{"formula": "a-Sb₁₁Se₈₉ (at.%)", "xc": "an ML model of a learned potential", "ρ_mass [g/cc]": 4.42}
{"formula": "amorphous As68Mg24Sc8 oxide", "xc": "an ML model of a learned potential", "ρ_mass [g/cc]": 3.56}
{"formula": "amorphous Ge49Te51", "xc": "an ML model of a learned potential", "ρ_mass [g/cc]": 5.37}
{"formula": "amorphous Si54Y30Mg16 oxide", "xc": "an ML model of a learned potential", "ρ_mass [g/cc]": 3.35}
{"formula": "a-Si₀.₇₈Y₀.₂₂O₁.₀₀₅N₀.₅₉", "xc": "an ML model of a learned potential", "ρ_mass [g/cc]": 3.26}
{"formula": "a-Si₀.₆₄Sc₀.₂₂La₀.₁₄O₀.₉₆₈N₀.₅₆₈", "xc": "an ML model of a learned potential", "ρ_mass [g/cc]": 3.57}
{"formula": "amorphous Zn78Ti22 oxide", "xc": "an ML model of a learned potential", "ρ_mass [g/cc]": 4.41}
{"formula": "a-Ga₆As₃₄Se₆₀ (at.%)", "xc": "an ML model of a learned potential", "ρ_mass [g/cc]": 4.33}
{"formula": "a-Ge₃₃Te₅₂Se₁₅ (at.%)", "xc": "an ML model of a learned potential", "ρ_mass [g/cc]": 5.05}
{"formula": "a-(SiO₂)₀.₈₄(SrO)₀.₁₆", "xc": "an ML model of a learned potential", "ρ_mass [g/cc]": 2.58}
{"formula": "a-Si₀.₇₁Mg₀.₂₉O₁.₂₂₃N₀.₃₂₅", "xc": "an ML model of a learned potential", "ρ_mass [g/cc]": 2.60}
{"formula": "amorphous Sb18S75Se7", "xc": "an ML model of a learned potential", "ρ_mass [g/cc]": 3.13}